Learned estimates of DFT results for possibly hypothetical materials.

* Pd3ScS8 (R-3m): ML-r²SCAN+rVV10 resistivity times mean free path along best axis 32 ×10⁻¹⁶ Ω m²
* monoclinic Ba₂Ir₂Zn₃ (C2/m, monoclinic): ML-DFT-r2SCAN resistivity times mean free path along best axis 17 ×10⁻¹⁶ Ω m²
* tetragonal VMoPt₂ (P4/mmm, tetragonal): ML-DFT-r2SCAN resistivity times mean free path along best axis 8 ×10⁻¹⁶ Ω m²
* Ba21Ca7Mg9Zr6Nb2Ga3 (I4/mmm): ML-DFT-r2SCAN resistivity times mean free path along best axis 44 ×10⁻¹⁶ Ω m²
* tetragonal HfAl₁₁Co₄IrAu (I4̄, tetragonal): ML-DFT-r2SCAN resistivity times mean free path along best axis 20 ×10⁻¹⁶ Ω m²
* orthorhombic La₂Zn₃Sn (Fmmm, orthorhombic): ML-DFT-r2SCAN resistivity times mean free path along best axis 25 ×10⁻¹⁶ Ω m²
* trigonal Sc₂AgIn₃ (P3m1, trigonal): ML-DFT-r2SCAN resistivity times mean free path along best axis 38 ×10⁻¹⁶ Ω m²
* monoclinic Ba₂Ga₄As₂Ir₃Ru₃ (Cm, monoclinic): ML-DFT-r2SCAN resistivity times mean free path along best axis 16 ×10⁻¹⁶ Ω m²
* tetragonal YIrMg₄Si₂ (P4/mmm, tetragonal): ML-DFT-r2SCAN resistivity times mean free path along best axis 20 ×10⁻¹⁶ Ω m²
* tetragonal SrIrPdGa₂ (P4/nmm, tetragonal): ML-DFT-r2SCAN resistivity times mean free path along best axis 13 ×10⁻¹⁶ Ω m²
* rhombohedral TiCoAl (R32, rhombohedral): ML-DFT-r2SCAN resistivity times mean free path along best axis 32 ×10⁻¹⁶ Ω m²
* monoclinic La₄Mn₃Ni₂ (C2/m, monoclinic): ML-DFT-r2SCAN resistivity times mean free path along best axis 24 ×10⁻¹⁶ Ω m²
* orthorhombic TiPd₈In₂ (Immm, orthorhombic): ML-DFT-r2SCAN resistivity times mean free path along best axis 15 ×10⁻¹⁶ Ω m²
* orthorhombic Sr₄CuSi₄BiAs₃Pt₇ (Fmm2, orthorhombic): ML-DFT-r2SCAN resistivity times mean free path along best axis 16 ×10⁻¹⁶ Ω m²
* monoclinic La₇AgAu₄ (Cm, monoclinic): ML-DFT-r2SCAN resistivity times mean free path along best axis 24 ×10⁻¹⁶ Ω m²
* tetragonal TiTaMgCo (P4mm, tetragonal): ML-DFT-r2SCAN resistivity times mean free path along best axis 12 ×10⁻¹⁶ Ω m²
* orthorhombic Co₃NbRh₄ (Pmmm, orthorhombic): ML-DFT-r2SCAN resistivity times mean free path along best axis 10 ×10⁻¹⁶ Ω m²
* rhombohedral B₁₅P₅Ir₈Os₁₆ (R3m, rhombohedral): ML-DFT-r2SCAN resistivity times mean free path along best axis 13 ×10⁻¹⁶ Ω m²
* Rh2TaZn (P4/mmm): ML-DFT-r2SCAN resistivity times mean free path along best axis 7 ×10⁻¹⁶ Ω m²
* hexagonal Sc₂Fe₃Ru (P6₃/mmc, hexagonal): ML-DFT-r2SCAN resistivity times mean free path along best axis 19 ×10⁻¹⁶ Ω m²
* Sr2ZnGe3 (Fmmm): ML-DFT-r2SCAN resistivity times mean free path along best axis 17 ×10⁻¹⁶ Ω m²
* tetragonal Cu₂Sc₆O (I4/mmm, tetragonal): ML-DFT-r2SCAN resistivity times mean free path along best axis 24 ×10⁻¹⁶ Ω m²
* orthorhombic PrWSi₂ (Cmcm, orthorhombic): ML-DFT-r2SCAN resistivity times mean free path along best axis 16 ×10⁻¹⁶ Ω m²
* tetragonal S₂MoC₂ (P4₂/mnm, tetragonal): ML-DFT-r2SCAN resistivity times mean free path along best axis 26 ×10⁻¹⁶ Ω m²
* tetragonal HfRh₂Cu (P4/mmm, tetragonal): ML-DFT-r2SCAN resistivity times mean free path along best axis 10 ×10⁻¹⁶ Ω m²
* tetragonal Ir₂MoAl (P4/mmm, tetragonal): ML-DFT-r2SCAN resistivity times mean free path along best axis 11 ×10⁻¹⁶ Ω m²
* orthorhombic Ti₃Ag₂Ga₈ (Cmmm, orthorhombic): ML-DFT-r2SCAN resistivity times mean free path along best axis 18 ×10⁻¹⁶ Ω m²
* hexagonal Mg₂NiAs₂ (P6₃/mmc, hexagonal): ML-DFT-r2SCAN resistivity times mean free path along best axis 13 ×10⁻¹⁶ Ω m²
* Ca2Pd3Ba9 (C2/c): ML-DFT-r2SCAN resistivity times mean free path along best axis 47 ×10⁻¹⁶ Ω m²
* monoclinic Y₂LaPt₂ (P2₁/m, monoclinic): ML-DFT-r2SCAN resistivity times mean free path along best axis 19 ×10⁻¹⁶ Ω m²
* BaSrSb4 (Pm): ML-r²SCAN+rVV10 resistivity times mean free path along best axis 212 ×10⁻¹⁶ Ω m²
* tetragonal Y₇Al₃In₂₁WO₂₄ (I4̄, tetragonal): ML-DFT-r2SCAN resistivity times mean free path along best axis 60 ×10⁻¹⁶ Ω m²